Crystal  Space group  Theory  Effective mass of a hole (m*h) [m0]
Be4BPS4  R3m, no. 160  ML-HSE06 + spin-orbit coupling  0.58
NaBeAsO4  I-4, no. 82  ML-r²SCAN  5.6
Y4TiBi2MoO12  P-1  ML-r2SCAN+U  6.0
Y6Al2GeS14  P3, no. 143  ML-r²SCAN  1.89
Tl2V7AsO21  P321, no. 150  ML-r2SCAN+rVV10  6.4
Mn20Te9H16Se3  P63/mmc, no. 194  ML-r2SCAN+rVV10  1.54
YAuSe2  Pmn21, no. 31  ML-r2SCAN+rVV10  0.63
Ba2ScPaS6  P21/c, no. 14  ML-r2SCAN+rVV10  1.67
LaPaSn2O8  I-4m2, no. 119  ML-r²SCAN  2.12
Zn3Te2Se  Imm2  ML-r2SCAN+rVV10  0.47
RbO3  P21/c, no. 14  ML-r²SCAN  17.5
CsNaRe2O8  R3  ML-r²SCAN  17.4